# Neural-network predictions for real and hypothetical materials (not simulated directly)

ML-HSE06 hybrid DFT predicts that AlCdCuS₃ in C222 has a formation energy of -0.88 eV/atom.